Machine-learning estimates, not calculations

P63/mmc Tc(0001) on P63/m Si3N4(10-10) by ML-predicted r²SCAN+rVV10 (remark: this method failed a lab check: work of separation) → work of separation W_sep 2.98 J m-2
Ag(111) on Si2N2O(110) (sinoite structure) by ML-predicted r²SCAN+rVV10 (remark: this method failed its lab check) → work of separation W_sep 1.17 J m-2
film of tungsten diphosphide (010) on Zn2PN3(100) by ML-predicted r²SCAN+rVV10 (remark: this method failed a lab check: work of separation) → work of separation W_sep 0.66 J m-2
Fm-3m CoO(100) on Pnma TlF3(010) by ML-predicted r²SCAN+rVV10 → work of separation W_sep 1.46 J m-2
film of VRh3(100) on barium fluoride (111) by ML-predicted r²SCAN+rVV10 (remark: this method failed a lab check: work of separation) → work of separation W_sep 0.98 J m-2
cadmium(0001) bonded to zinc metatitanate (10−14) by ML-predicted r²SCAN+rVV10 (remark: this method failed a lab check: a work of adhesion's change between two substrates) → work of separation W_sep 0.6 J m-2
film of cobalt monoboride (001) on LaZn(110) by ML-predicted r²SCAN+rVV10 → work of separation W_sep 3.59 J m-2
P4/mbm KAlF4(001) on P63mc CuI(11-20) by ML-predicted r²SCAN+rVV10 → work of separation W_sep 0.2 J m-2
film of dihafnium sulfide (10-12) on PtSn(10-10) by ML-predicted r²SCAN+rVV10 → work of separation W_sep 2.83 J m-2
film of TaIr3(100) on Sc5Si3(10-10) by ML-predicted r²SCAN+rVV10 → work of separation W_sep 5.2 J m-2
film of Ti3AlC(100) on molybdenum mononitride (10-10) by ML-predicted r²SCAN+rVV10 → work of separation W_sep 4.61 J m-2
Pmmn Ag3Sn(001) on R-3m MoB2(10-11) by ML-predicted r²SCAN+rVV10 → work of separation W_sep 2.69 J m-2
film of molybdenum phosphide (0001) on RbHoSe2(10-11) by ML-predicted r²SCAN+rVV10 (remark: this method failed a lab check: work of separation) → work of separation W_sep 1.41 J m-2
film of TmMg(110) on iron(100) by ML-predicted r²SCAN+rVV10 → work of separation W_sep 3.12 J m-2
film of iridium(111) on tin dioxide (110) by ML-predicted r²SCAN+rVV10 (remark: this method failed a lab check: work of separation) → work of separation W_sep 1.74 J m-2
film of Nb4AlC3(0001) on NdPt2(111) by ML-predicted r²SCAN+rVV10 → work of separation W_sep 3.85 J m-2
film of lead iodide (0001) [4H polytype] on AgScO2(01-12) by ML-predicted r²SCAN+rVV10 → work of separation W_sep 0.29 J m-2
film of CaAg(111) on iridium(111) by ML-predicted r²SCAN+rVV10 → work of separation W_sep 3.12 J m-2
film of ditantalum boride (001) on iron diarsenide (101) by ML-predicted r²SCAN+rVV10 (remark: this method failed a lab check: work of separation) → work of separation W_sep 4.42 J m-2
film of Pd7Se4(110) on RbDyO2(10-11) by ML-predicted r²SCAN+rVV10 (remark: this method failed a lab check: work of separation) → work of separation W_sep 0.9 J m-2
film of palladium monotelluride (0001) on gallium arsenide (111)B by ML-predicted r²SCAN+rVV10 (remark: this method failed a lab check: work of separation) → work of separation W_sep 1.92 J m-2
Pm-3m PdCu3(110) on P-6m2 NbN(10-10) by ML-predicted r²SCAN+rVV10 → work of separation W_sep 2.13 J m-2
Fd-3m YIr2(100) on Fm-3m Pt(110) by ML-predicted r²SCAN+rVV10 → work of separation W_sep 4.94 J m-2
film of Ta3AlC2(0001) on platinum diselenide (0001) by ML-predicted r²SCAN+rVV10 → work of separation W_sep 2.33 J m-2
film of nickel(100) on yttrium dihydride (111) by ML-predicted r²SCAN+rVV10 → work of separation W_sep 2.73 J m-2
film of mercuric fluoride (110) on zinc fluoride (100) by ML-predicted r²SCAN+rVV10 → work of separation W_sep 0.56 J m-2
Cu3Au(111) on InTaO4(010) (wolframite structure) by ML-predicted r²SCAN+rVV10 (remark: this method failed a lab check: a work of adhesion's change between two substrates) → work of separation W_sep 1.37 J m-2
film of iron(110) on iridium oxide (110) by ML-predicted r²SCAN+rVV10 → work of separation W_sep 3.39 J m-2
film of iron(100) on gold(100) by ML-predicted r²SCAN+rVV10 → work of separation W_sep 4.08 J m-2
Fm-3m KI(100) on C2/c BiVO4(010) by ML-predicted r²SCAN+rVV10 → work of separation W_sep 0.54 J m-2
film of boron arsenide (110) on ruthenium monosilicide (110) by ML-predicted r²SCAN+rVV10 → work of separation W_sep 2.52 J m-2
P4/nmm CuMnAs(100) on P63/mmc C(0001) by ML-predicted r²SCAN+rVV10 → work of separation W_sep 0.37 J m-2